Neural-network predictions for materials that may not exist:

Calculations on a S-on-Te substitution in hexagonal Cs2Ni3Te4 (No. 194) with ML-r²SCAN+rVV10 with HSE06 band edges (remark: further charges may be stable) yield a transition level above valence band (+1/0) of 0.04 eV.

Calculations on a vacancy on the Ca sublattice in orthorhombic Ca2CdTe3 (No. 62) with ML-HSE06 (remark: further charges may be stable) yield a transition level above valence band (+1/0) of 0.21 eV.

Calculations on a Si-on-Al substitution in triclinic Lu5AlS9 (No. 2) with ML-r²SCAN with HSE06 band edges (remark: further charges may be stable) yield a transition level above valence band (+1/0) of 2.71 eV.

Calculations on a vacancy on the O sublattice in trigonal Cs4V7Sb4AsO32 (No. 147) with ML-DD-RSH-CAM (remark: further charges may be stable) yield a transition level above valence band (+1/0) of 4.80 eV.

With ML-r²SCAN with HSE06 band edges, we obtain for a vacancy on the Hf sublattice in triclinic CaYAlHfO6 (No. 2) (remark: further charges may be stable) a transition level above valence band (+1/0) of 1.29 eV.

With ML-r²SCAN with HSE06 band edges, we obtain for In on Cd's site in AgCuCdSiS4 (I-4) (remark: further charges may be stable) a transition level above valence band (+1/0) of 1.77 eV.

With ML-r²SCAN+rVV10 with HSE06 band edges, we obtain for an Al-on-Zn substitution in triclinic ZnIn2TeSe3 (No. 1) (remark: further charges may be stable) a transition level above valence band (+1/0) of 1.66 eV.

With ML-r²SCAN+rVV10 with HSE06 band edges, we obtain for a Eu-on-Sn substitution in hexagonal tin disulfide (No. 186) (remark: further charges may be stable) a transition level above valence band (+1/0) of 0.41 eV.

Calculations on a S-on-N substitution in hexagonal boron nitride (No. 194) with ML-HSE06 (remark: further charges may be stable) yield a transition level above valence band (+1/0) of 4.13 eV.

Calculations on a F-on-Te substitution in tetragonal lanthanum oxytelluride (No. 139) with ML-HSE06 (remark: further charges may be stable) yield a transition level above valence band (+1/0) of 2.39 eV.

With ML-DD-RSH-CAM, we obtain for a vacancy on the O sublattice in monoclinic NbTlB2SO10 (No. 11) (remark: further charges may be stable) a transition level above valence band (+1/0) of 4.19 eV.

With ML-HSE06, we obtain for a vacancy on the O sublattice in triclinic C18H22N4O6 (No. 2) (remark: further charges may be stable) a transition level above valence band (+1/0) of 0.49 eV.